Estimates for ideal, clean interfaces

## CuS$_2$(110) on a Sn(100) substrate
estimated r2SCAN+rVV10 results
work of interfacial separation: 0.9 J m⁻²

## MgAg(100) on an InGaO$_3$(10-12) substrate
estimated r2SCAN+rVV10 results
remark: this method failed a lab check: work of separation
work of interfacial separation: 2.64 J m⁻²

## ScAlN$_2$(010) [wurtzite (10-10)] on a Bi$_2$TeO$_5$(100) substrate
estimated r2SCAN+rVV10 results
work of interfacial separation: 1.2 J m⁻²

## Li(110) on a SrN$_6$(011) substrate
estimated r2SCAN+rVV10 results
remark: this method failed a lab check: work of separation
work of interfacial separation: 0.74 J m⁻²

## Ta$_4$N$_5$(100) on a Bi$_2$O$_2$Se(112) substrate
estimated r2SCAN+rVV10 results
remark: this method failed a lab check: work of separation
work of interfacial separation: 2.05 J m⁻²

## LaH$_2$(111) on a PtIn$_2$(111) substrate
estimated r2SCAN+rVV10 results
work of interfacial separation: 1.33 J m⁻²

## TiAl(101) on Ga$_2$O$_3$(0001) (corundum structure)
estimated r2SCAN+rVV10 results
remark: this method failed a lab check: a work of adhesion's change between two substrates
work of separation (WoS): 2.04 J m⁻²

## Y(0001) on LaOBr(001) (matlockite structure)
estimated r2SCAN+rVV10 results
remark: this method failed a lab check: a work of adhesion's change between two substrates
work of separation (WoS): 0.66 J m⁻²

## Ge(110) on a NaInSe$_2$(10-14) substrate
estimated r2SCAN+rVV10 results
work of interfacial separation: 0.67 J m⁻²

## Co$_2$MnGe(100) on a SnSe(010) (Cmcm) substrate
estimated r2SCAN+rVV10 results
remark: this method failed a lab check: work of separation
work of interfacial separation: 1.92 J m⁻²

## LaZn$_5$(10-10) on a Rb$_2$Se(110) substrate
estimated r2SCAN+rVV10 results
remark: this method failed a lab check: work of separation
work of interfacial separation: 0.91 J m⁻²

## Zr(0001) on an AuSn$_4$(010) substrate
estimated r2SCAN+rVV10 results
work of interfacial separation: 2.81 J m⁻²

## Cmcm CaAg(111) on P6322 Ni3N(11-21)
estimated r2SCAN+rVV10 results
work of interfacial separation: 2.65 J m⁻²

## Nb(110) on Mo-terminated Mo$_3$Si(001) (A15 structure)
estimated r2SCAN+rVV10 results
remark: this method has passed no lab check, and failed one on pairs that react
work of separation (WoS): 4.31 J m⁻²

## Zr$_2$Si(101) on a BeO(10-10) substrate
estimated r2SCAN+rVV10 results
remark: this method failed a lab check: work of separation
work of interfacial separation: 1.09 J m⁻²

## WSi$_2$(001) on a cubic TaN(100) substrate
estimated r2SCAN+rVV10 results
work of interfacial separation: 3.36 J m⁻²